# Output of a DFT surrogate for materials that may not exist

TaIr3(110) (Pm-3m)/YScO3(100) (Pnma) contact by ML-r²SCAN+rVV10 with HSE06 band edges (remark: this method failed a lab check) -> n-type Schottky barrier height 2.72 eV
Y2Bi4TePtAu2 (P4/mbm) by ML-r²SCAN+rVV10 -> modulus of rigidity (G) 20.1 GPa
scandium cerium boride (ScCeB2) (R-3m), (01-18) surface by ML-RPBE -> RPBE adsorption energy of OH -2.18 eV
ZnO(000-1)–Rh2P interface by ML-r²SCAN with HSE06 band edges (remark: this method failed a lab check) -> n-type Schottky barrier height 0.40 eV
Ta6W5SnSb (P4mm) by ML-r2SCAN -> modulus of rigidity (G) 69 GPa
lithium protactinium sulfide (Li2PaS3) (C2/m), Co-for-Li substitution (Co(Li)) by ML-r²SCAN+rVV10 with HSE06 band edges (remark: further charges may be stable) -> (+1/0) donor level above the valence band 1.15 eV
barium molybdenum arsenide (BaMo3As3) (P63/m) by ML-r2SCAN -> predicted band gap E_g 0.00 eV
PbSnO3/BiGa0.5Y0.5O3 on SrTiO3(001) by an ML model of a dielectric-dependent hybrid with spin–orbit coupling (remark: this method failed a lab check) -> valence-band edge of PbSnO3 above that of BiGa0.5Y0.5O3 -0.28 eV
CdIn4As4Te(120) (I-4) by ML-r²SCAN+rVV10 -> E_vac − E_VBM 5.15 eV
lutetium scandium oxide (Lu3ScO6) (Ia-3) by ML-r2SCAN (remark: without LO-TO splitting) -> highest optical phonon frequency at Γ 622 1/cm
indium molybdenum oxide (InMoO3) (P21/c) by ML-TASK -> predicted band gap E_g 0.42 eV
Bi2PH21C9O7 (P63/m) by ML-r²SCAN+rVV10 -> average electron effective mass 1.90 m_e
zirconium rhenium rhodium silicide (Zr3ReRhSi2) (I41md), (110) surface by ML-r2SCAN -> work function φ 4.06 eV
tin antimonide (SnSb3) (P-4m2) by ML-HSE06 -> predicted band gap E_g 0.00 eV
P31c Ge3N4(10-10) on R3m GeTe(11-20) by ML-r²SCAN+rVV10 (remark: this method failed a lab check) -> work of separation 1.40 J/m^2
intermetallic CaZrTi (P31m) by ML-r2SCAN -> predicted band gap E_g 0.00 eV